Machine-learning estimates, not calculations

When B on Si's site next to O on Si's site in 3C-SiC [F-43m] is calculated with surrogate HSE06, the binding energy (positive means attraction) for B_Si[-1] + O_Si[0] → (B_Si–O_Si)[-1] is 0.43 eV.

We ran estimated HSE06 on Ag on Hf's site next to interstitial K in monoclinic HfO2 [P21/c] (remark: shallow levels aren't counted) and found that its charge-state transition level (0/+1) referenced to the VBM is 0.53 eV.

We ran estimated HSE06 on the Cl_O–P_Al pair in alpha-Al2O3 [R-3c, rhombohedral] (remark: shallow levels aren't counted) and found that its charge-state transition level (-5/-3) referenced to the VBM is 7.92 eV.

When the Ge_Zr–Si_Zr pair in monoclinic ZrO2 [P2_1/c, monoclinic] is calculated with surrogate HSE06 (remark: shallow levels aren't counted), the charge-state transition level (+1/+2) referenced to the VBM is 0.35 eV.

We ran ML-HSE06 on the Ta_Ga–Y_Ga pair in wurtzite GaN [P6_3mc, hexagonal] and found that its binding energy (positive means attraction) for Ta_Ga[+2] + Y_Ga[0] → (Ta_Ga–Y_Ga)[+2] is 0.19 eV.

When Ag on Si's site next to interstitial N in diamond cubic Si [Fd-3m] is calculated with estimated HSE06, the binding energy (positive means attraction) for Ag_Si[-1] + N_i[0] → (Ag_Si–N_i)[-1] is 1.47 eV.

When the N_O–V_Zr pair in ordered Hf0.5Zr0.5O2 [Pc, monoclinic] (atomically ordered alloy) is calculated with estimated HSE06 (remark: shallow levels aren't counted), the charge-state transition level (-3/-1) referenced to the VBM is 2.99 eV.